Formula	Theory	Remark	Ideal work of separation (W_sep) [J/m^2]
NiAl(110) on C-ended Ti3AlC(111) (antiperovskite structure)	ML-r²SCAN+rVV10	this method failed a lab check	3.74
Pd(001) on Ta-ended TaN(0001) (tungsten carbide structure)	ML-r²SCAN+rVV10	this method failed a lab check	5.90
In(101) on Sb2O3(100) (valentinite structure)	ML-r²SCAN+rVV10	this method failed a lab check	0.24
Mo(110) on PtCoO2(11−20) (delafossite structure)	ML-r²SCAN+rVV10	this method failed a lab check	3.90
Li₂O(111) covered by Sb(0001)	ML-r²SCAN+rVV10	this method failed a lab check	0.28
Zr-terminated CaZrO₃(010) covered by Al₃Sc(111)	ML-r²SCAN+rVV10	this method failed a lab check	1.32
Ti(0001) on SiO2(001) (α-cristobalite structure)	ML-r²SCAN+rVV10	this method failed a lab check	3.30
Co(0001) on SrVO3(110) (cubic perovskite structure)	ML-r²SCAN+rVV10	this method failed a lab check	1.48
OsB₂(210) covered by CuPd(110)	ML-r²SCAN+rVV10	this method failed a lab check	3.37
TiC(110) covered by Ag(001)	ML-r²SCAN+rVV10	this method failed a lab check	2.37
Si-terminated Mo₃Si(110) covered by Rh(001)	ML-r²SCAN+rVV10	this method failed a lab check	4.95
VN(001) covered by Cu₃Au(111)	ML-r²SCAN+rVV10	this method failed a lab check	1.69
TiAl(101) on Pt2Si(100) (ThH2 structure)	ML-r²SCAN+rVV10	this method failed a lab check	3.82
Os(0001) on MgSiN2(010) (β-NaFeO2 structure)	ML-r²SCAN+rVV10	this method failed a lab check	2.30
B-terminated Mo₂B(001) covered by Nb(110)	ML-r²SCAN+rVV10	this method failed a lab check	5.17
In(101) on Ti2N(111) (anti-rutile structure)	ML-r²SCAN+rVV10	this method failed a lab check	1.85